Estimates for ideal, clean interfaces

- rhombohedral NiBr$_2$ (0001)/cubic PbSe (100) interface: surrogate r²SCAN+rVV10 ideal work of separation (W$_{sep}$) 0.3 J/m^2
- hexagonal NbN (10-10)/wolframite InNbO$_4$ (110) interface: surrogate r²SCAN+rVV10 (remark: this method failed a lab check: work of separation) ideal work of separation (W$_{sep}$) 1.32 J/m^2